formula	symmetry	case	theory	remark	result
Nb4SiC3 MAX phase	-	-	ML-r2SCAN	-	ρ(300 K) 48 micro-ohm cm
film of F-43m CdSe(110) on Pnma GeS(001)	-	-	ML-r²SCAN+rVV10	this method failed a lab check	W_sep 0.26 J/m²
Ti3Ag2Al4	I4/mmm	-	ML-r2SCAN	-	shear modulus 65 GPa
Cs3Tc2Br9(10-10) slab	P63/mmc	from the bulk band edges	ML-HSE06	-	ionization energy 5.62 eV
Sr3Ti on an a-HfO2 substrate	-	-	ML-r2SCAN	a learned potential made the glass; this method failed a lab check	effective metal work function 3.25 eV
ordered BaZr0.2Ti0.8O3	Cm	Zr/Ti site exchange, charge: 0	ML-r2SCAN	-	formation energy of a pair of neighbouring anti-site defects -0.06 eV
film of P6/mmm SrPd5(11-21) on C2/c NdNbO4(110)	-	-	ML-r²SCAN+rVV10	this method failed a lab check	W_sep 1.29 J/m²
Mn3AgBr4O12	P21/c	-	ML-r2SCAN	-	shear modulus 23.4 GPa
RbYSiS4	P21	-	ML-r2SCAN	-	hole effective mass 1.52 m₀
In0.125Al0.875As/GaAs0.75Sb0.25 heterostructure, strained to GaAs (001)	-	-	ML-HSE06 + SOC	this method failed a lab check	VBO (first layer − the second layer) -0.84 eV
BaMgVF6(110) slab	Pbcn	from the bulk band edges	ML-HSE06	-	ionization energy 4.40 eV
GaSe2(101) slab	P43212	from the bulk band edges	ML-r2SCAN	-	ionization energy 5.76 eV
glassy Zn0.64Ta0.21Zr0.15O1.47	-	-	ML-r²SCAN with HSE06's shift	a learned potential made the glass; this method failed a lab check	predicted Tauc gap 4.14 eV
Pnma BaI2(101)/Pn-3m SiC2N4(111)	-	-	ML-r²SCAN+rVV10 with HSE06 band edges	-	VBO (film − the substrate) 0.43 eV
CaB2S4(101) slab	Cc	-	ML-RPBE	-	E_ads of COOH (RPBE) -0.03 eV
SrSeO4(110) slab	I41/a	from the bulk band edges	ML-r2SCAN	-	ionization energy 7.93 eV
Sc2Sn2O7	Fd-3m	oxygen vacancy migration, ion charge: -2, path: the easiest	ML-r²SCAN on a learned potential's paths	-	migration barrier E_m 0.65 eV
Li2ZnGeSe4	I-42m	-	ML-r2SCAN	-	static dielectric constant 8.4
La2YRhO6	P21/c	at T = 300 K	ML-r2SCAN	-	κ_L (isotopically pure) 3.7 W/(m·K)
glassy Se0.71As0.29	-	-	ML-HSE06	a learned potential made the glass	predicted band gap (tail states excluded) 2.16 eV
Sr3Ir2Sb3(100) slab	Cmcm	-	ML-r²SCAN+rVV10	-	work function 3.50 eV
ordered Al0.875In0.125N	P1	nitrogen-on-indium antisite defect (NIn)	ML-r²SCAN with HSE06 band edges	further charges may be stable	(+/0) CTL above the VBM 2.17 eV
Pnnm PtGe2(101)/C2/c BiVO4(010) interface	-	-	ML-r²SCAN+rVV10 with HSE06 band edges	this method failed a lab check	n-type SBH 0.40 eV
BaCdSnSe4	Fdd2	cadmium vacancy (VCd), at the chemical potential limit most favorable to the defect	ML-r²SCAN+rVV10 with HSE06 band edges	further charges may be stable	formation energy (E_F = E_g/2) 1.20 eV